TiCo2 on Ga2AsSb(001) | ML-r²SCAN with HSE06 band edges (remark: this method failed a lab check) | φ_Bn: 0.1 eV
Mg (P63/mmc), Mg migration by the vacancy mechanism, path: the easiest | ML-r²SCAN on a learned potential's paths | migration barrier: 0.4 eV